# A fitted model's guesses for real and hypothetical materials (not calculations)

## SrF2(110)/MnO(100) interface
ML-r²SCAN+rVV10 with HSE06 band edges results
band offset VBM(SrF2) − VBM(MnO): -4.83 eV

## GeSe(100)/Te(10-10) interface
ML-r²SCAN+rVV10 with HSE06 band edges results
band offset VBM(GeSe) − VBM(Te): -0.23 eV

## Pa-3 RuTe2(100) on F-43m YPtSb(100)
ML-r²SCAN+rVV10 with HSE06 band edges results
band offset VBM(RuTe2) − VBM(YPtSb): -1.29 eV

## P42/nmc Zn3P2(100) on Pm-3m CsAu(110)
ML-r²SCAN+rVV10 with HSE06 band edges results
band offset VBM(Zn3P2) − VBM(CsAu): 0.53 eV

## CaS(100)/BaNb2O6(010) interface, coincidence cell 2
ML-r²SCAN+rVV10 with HSE06 band edges results
band offset VBM(CaS) − VBM(BaNb2O6): 2.44 eV

## Pmc21 AlGaN2(100) [wurtzite (11-20)] on I41/a CaZnF4(001)
ML-r²SCAN+rVV10 with HSE06 band edges results
band offset VBM(AlGaN2) − VBM(CaZnF4): 3.36 eV

## P42/mmc PtS(110) on P-4m2 AlInP2(100) [zincblende (110)]
ML-r²SCAN+rVV10 with HSE06 band edges results
band offset VBM(PtS) − VBM(AlInP2): 0.21 eV

## GdGaO3(110)/HfO2(011) (Pbca) interface, coincidence cell 2
ML-r²SCAN+rVV10 with HSE06 band edges results
remark: 4f levels left out
band offset VBM(GdGaO3) − VBM(HfO2): -0.33 eV

## NaBr(110)/InP(110) interface
ML-r²SCAN+rVV10 with HSE06 band edges results
band offset VBM(NaBr) − VBM(InP): -2.40 eV

## I4/mmm CaO2(001) on I41/a BaAu2O4(100)
ML-r²SCAN+rVV10 with HSE06 band edges results
band offset VBM(CaO2) − VBM(BaAu2O4): -0.25 eV

## Si(111)/BaSe3(100) interface
ML-r²SCAN+rVV10 with HSE06 band edges results
band offset VBM(Si) − VBM(BaSe3): 0.56 eV

## rhombohedral Ga2O3(0001)/RbLuS2(0001) interface
ML-r²SCAN+rVV10 with HSE06 band edges results
band offset VBM(Ga2O3) − VBM(RbLuS2): -3.14 eV

## SrBi2Ta2O9(110)/CdGeAs2(101) interface
ML-r²SCAN+rVV10 with HSE06 band edges results
band offset VBM(SrBi2Ta2O9) − VBM(CdGeAs2): -2.82 eV

## Aea2 Si2CN4(100) on Pm-3m BaSnO3(110)
ML-r²SCAN+rVV10 with HSE06 band edges results
band offset VBM(Si2CN4) − VBM(BaSnO3): 1.21 eV

## Pnma BaI2(100) on C2/m MnPS3(001)
ML-r²SCAN+rVV10 with HSE06 band edges results
band offset VBM(BaI2) − VBM(MnPS3): -0.06 eV

## Li2Te(111)/BaCl2(001) interface
ML-r²SCAN+rVV10 with HSE06 band edges results
band offset VBM(Li2Te) − VBM(BaCl2): 2.77 eV

## Fm-3m KF(100) on R-3m RbTmO2(0001), fit 2
ML-r²SCAN+rVV10 with HSE06 band edges results
remark: 4f levels left out
band offset VBM(KF) − VBM(RbTmO2): -5.50 eV

## PbS(100)/Sm2O2S(0001) interface, coincidence cell 2
ML-r²SCAN+rVV10 with HSE06 band edges results
remark: 4f levels left out
band offset VBM(PbS) − VBM(Sm2O2S): 1.45 eV

## Sr4P2O(001)/RbLuSe2(10-14) interface
ML-r²SCAN+rVV10 with HSE06 band edges results
band offset VBM(Sr4P2O) − VBM(RbLuSe2): 0.66 eV

## F-43m AlP(110) on Pm-3m Ca3BiN(110)
ML-r²SCAN+rVV10 with HSE06 band edges results
band offset VBM(AlP) − VBM(Ca3BiN): -2.22 eV

## Fm-3m CaTe(100) on Fm-3m LaP(100)
ML-r²SCAN+rVV10 with HSE06 band edges results
band offset VBM(CaTe) − VBM(LaP): -0.56 eV

## GaS(0001)/hexagonal CdS(10-10) interface
ML-r²SCAN+rVV10 with HSE06 band edges results
band offset VBM(GaS) − VBM(CdS): 0.31 eV

## KF(100)/NiF2(100) interface
ML-r²SCAN+rVV10 with HSE06 band edges results
band offset VBM(KF) − VBM(NiF2): 0.40 eV

## BiInO3(010)/SrSnO3(001) interface
ML-r²SCAN+rVV10 with HSE06 band edges results
band offset VBM(BiInO3) − VBM(SrSnO3): 1.06 eV

## BaZrN2(001)/Ca2SnO4(101) interface
ML-r²SCAN+rVV10 with HSE06 band edges results
band offset VBM(BaZrN2) − VBM(Ca2SnO4): 2.73 eV

## cubic ZrO2(110)/NdCuS2(001) interface
ML-r²SCAN+rVV10 with HSE06 band edges results
remark: 4f levels left out
band offset VBM(ZrO2) − VBM(NdCuS2): -2.35 eV

## NaHoS2(10-14)/Mg2Sn(110) interface, coincidence cell 2
ML-r²SCAN+rVV10 with HSE06 band edges results
remark: 4f levels left out
band offset VBM(NaHoS2) − VBM(Mg2Sn): -2.83 eV

## OsP2(101)/hexagonal MoTe2(0001) interface
ML-r²SCAN+rVV10 with HSE06 band edges results
band offset VBM(OsP2) − VBM(MoTe2): 0.16 eV

## trigonal Si3N4(10-10)/tetragonal BaTiO3(100) interface
ML-r²SCAN+rVV10 with HSE06 band edges results
band offset VBM(Si3N4) − VBM(BaTiO3): 1.35 eV

## CaZn2P2(0001)/KDyS2(0001) interface
ML-r²SCAN+rVV10 with HSE06 band edges results
remark: 4f levels left out
band offset VBM(CaZn2P2) − VBM(KDyS2): -0.83 eV

## CdTe(110)/rhombohedral LaAlO3(11-20) interface
ML-r²SCAN+rVV10 with HSE06 band edges results
band offset VBM(CdTe) − VBM(LaAlO3): 2.37 eV

## P63/mmc GaS(0001) on I4/mmm Sr3Ti2O7(001)
ML-r²SCAN+rVV10 with HSE06 band edges results
band offset VBM(GaS) − VBM(Sr3Ti2O7): -0.97 eV